amorphous boron zinc niobium oxide (B0.45Zn0.34Nb0.21O1.54) by ML-r2SCAN+rVV10 (remark: a learned potential made the glass) => Young's modulus 67 GPa